Formula, Symmetry, Method, Result
RhY2Si2, P4/mbm, ML-r2SCAN, plasma frequency 3.06 eV
MgSr3Ge, Cmcm, ML-r2SCAN, plasma frequency 2.20 eV
AgAl4Mn2Zr10Ca2Ge3, P4mm, ML-r2SCAN, plasma frequency 2.31 eV
YMg10Zn2, Fmmm, ML-r2SCAN, plasma frequency 4.57 eV
GaZnV4B26C3, P-6m2, ML-r2SCAN, plasma frequency 2.43 eV
Sc5Re8Si12, Amm2, ML-r2SCAN, plasma frequency 1.68 eV
ordered Nd2Te0.125S0.875, I-4m2, ML-r2SCAN, plasma energy in r2SCAN 1.77 eV
Co8TiYLa2B8, P4/mmm, ML-r2SCAN, plasma frequency 2.97 eV
AuVLa2C, P4/mmm, ML-r2SCAN, plasma frequency 2.83 eV
Y2Sc2SiPt4, P42/mnm, ML-r2SCAN, plasma frequency 2.62 eV
Fe2MnTa6Sr3, P4/mmm, ML-r2SCAN, plasma frequency 2.64 eV
Ta5Ru6Ga, Immm, ML-r2SCAN, plasma frequency 3.24 eV
Ga2IrMg6, P-62m, ML-r2SCAN, plasma frequency 4.88 eV
Bi2RhCoMg2, Ibam, ML-r2SCAN, plasma frequency 2.38 eV
Mg2PdCa3, Cmmm, ML-r2SCAN, plasma frequency 4.60 eV
Co9Al9Ti3P7, P4/mmm, ML-r2SCAN, plasma frequency 2.57 eV
Al3Co2Ti, P4/mmm, ML-r2SCAN, plasma frequency 3.39 eV
V3Sb7, Im-3m, ML-r2SCAN, plasma frequency 1.71 eV
Al2Ni3La2, P-3m1, ML-r2SCAN, plasma frequency 3.61 eV
Gd6Sc2Ge3, P-62m, ML-r2SCAN, plasma frequency 1.52 eV
Bi3AuZr5, P6_3/mcm, ML-r2SCAN, plasma frequency 2.67 eV
Ga4ZnCu3Ca2, P-4m2, ML-r2SCAN, plasma frequency 6.13 eV
Co5Si8Ni4Pt3, Pm-3m, ML-r2SCAN, plasma frequency 3.68 eV
Mo3Ga4, R-3, ML-r2SCAN, plasma frequency 2.55 eV